Machine-learning estimates, not calculations

Fd-3m YNi2(111) on Pm-3m BaZrO3(100) | estimated r2SCAN+rVV10 (remark: this method failed a lab check: work of separation) | W<sub>sep</sub> 2.37 J/m2
P6<sub>3</sub>/mmc Tm(0001) grown on Cmcm ZrSi<sub>2</sub>(010) | estimated r2SCAN+rVV10 | W<sub>sep</sub> 3.74 J/m2
Im-3m Mo(111) grown on F-43m BAs(111)B | estimated r2SCAN+rVV10 (remark: this method failed a lab check: work of separation) | W<sub>sep</sub> 3.62 J/m2
Fd-3m ScNi2(111) on P63/mmc Hf3Al3C5(0001) | estimated r2SCAN+rVV10 | W<sub>sep</sub> 3.72 J/m2
P4/nmm PaAs<sub>2</sub>(001) grown on Fm-3m VN(100) | estimated r2SCAN+rVV10 | W<sub>sep</sub> 1.22 J/m2
P4<sub>2</sub>/mnm MoO<sub>2</sub>(001) grown on P6<sub>3</sub>/m Nb<sub>3</sub>Te<sub>4</sub>(10-10) | estimated r2SCAN+rVV10 | W<sub>sep</sub> 1.42 J/m2
Fm-3m CoSi<sub>2</sub>(110) grown on I4/m Ti<sub>5</sub>Te<sub>4</sub>(100) | estimated r2SCAN+rVV10 | W<sub>sep</sub> 1.15 J/m2
Ibam SiS<sub>2</sub>(100) grown on 4H SiC(0001)A | estimated r2SCAN+rVV10 | W<sub>sep</sub> 0.98 J/m2